Estimates, from a fitted model

For each compound: ML-estimated fundamental gap [eV]; ML-estimated melting point T_m [kelvin]
SnO0.1Te0.9 (Fm-3m) is 0.25 990
Cd$_{0.5}$Ba$_{0.5}$SF$_{0.06}$ is 2.8 1500
MgCu0.01Sn0.99Sb2 is 0.66 790
Cd$_{0.93}$Sn$_{0.06}$P$_{0.94}$Te$_{0.07}$ is 1.1 1100
Eu2CoCdTe4 is 1.1 1300
KSbAg$_2$Se$_4$ is 1.6 830
MgHgSe$_2$ (Pmc2$_1$) is 1.6 1200
Cu$_2$Sn$_{0.23}$Si$_{0.77}$S$_3$ is 1.9 1200